Task: estimate the ML-r2SCAN+U result for NiO$_6$SnTe [I$\bar{4}$2d].
Answer: energy of formation -1.4 eV/atom